Estimated by a model fitted to DFT

With estimated DFT-HSE06, we obtain for the In-P pair (In_W–P_Se) in 2H-WSe₂ (remark: shallow levels aren't counted) an E(-/2-) - E_VBM of 0.76 eV.
Calculations on the Cd-S pair (Cd_Al–S_N) in wurtzite AlN in No. 186 with ML-DFT-HSE06 (remark: shallow levels aren't counted) yield an E(+/0) - E_VBM of 0.4 eV.